Estimates, from a fitted model

Columns: ML-estimated a lattice parameter [Angstrom]; ML-estimated enthalpy of formation from the elements [eV/atom]
ZnMn2Ge2S6O [P-42_1m] is 7.71 -0.9
Ta2NiAu2 [P4/mbm] is 4.193 -0.20
Pt2MgGd2 [P4/mbm] is 7.92 -1.0
Rh4Sn6Ce [I-42m] is 7.69 -0.62
Ni0.7Cu0.3Fe2S4 [Fd-3m] is 9.76 -0.54
Ba0.7Ca0.3ZrO3 [Pm-3m] is 4.414 -3.7
LaAgF4 [P-6] is 5.839 -3.3
PrDy2O2 [I4/mmm] is 4.163 -2.5
TaHfGa [P63/mmc] is 4.774 -0.42
ZnSm4Ru [F-43m] is 13.86 -0.30
Ca3.2Ba0.15Ce0.66Bi3 [I-43d] is 10.80 -1.0
KTa0.9Nb0.1O3 [Pm-3m] is 4.000 -2.9
TiMg4O5 [I4/mmm] is 4.474 -3.0
Nb3Pd0.2Ru0.8 [Pm-3n] is 5.305 -0.21
CeAlIn [P-62m] is 5.495 -0.56
Cs2Sn0.89In0.11I5.93 [Fm-3m] is 11.86 -1.1
SrRb4N2 [I4_1/amd] is 6.042 -0.12
GdSr2Ge2 [I4/mmm] is 6.47 -0.75
Ba2CrO3FeP [P4/nmm] is 4.023 -2.2
CeSbPd5 [R-3] is 4.702 -0.72
MgNdSi [P-62m] is 6.144 -0.63
Li3NdB6O12 [R32] is 11.84 -2.8
NiFeTi2O6 [R-3] is 5.081 -2.5
BaSi2Pb2 [P4/nmm] is 5.067 -0.31